# A fitted model's guesses (not simulated directly)

[ML-r2SCAN+rVV10] ScZr7N8 (C2/m): predicted band gap = 0.00 eV
[ML-r2SCAN+rVV10 with HSE06 band edges] In (101)/ML MoS2 contact (remark: this method failed a lab check): n-type Schottky barrier = 0.24 eV